## Mg3N2 (Ia-3), Si on N's site, in the growth that favours it most
ML-r2SCAN with HSE06 band edges results
remark: further charges may be stable
E_form (EF at midgap): 4.05 eV

## C₁₄H₁₁N₃O₂ (P1̄), C interstitial, Δμ at the growth limit of lowest defect ΔHf
ML-r2SCAN with HSE06 band edges results
remark: further charges may be stable
E_form (EF at midgap): 2.61 eV

## Cd₃Te₄Zn (I4̄2m), Cd-site Na
an ML model of the study of a defect (r2SCAN+rVV10, against HSE06's band edges) results
remark: further charges may be stable
defect formation energy at mid-gap under the most favorable growth conditions: 0.44 eV

## silver monofluorophosphate (Ag₂PO₃F) (C2/c), Ag-site Li, Δμ at the growth limit of lowest defect ΔHf
ML-r2SCAN with HSE06 band edges results
remark: further charges may be stable
E_form (EF at midgap): 0.39 eV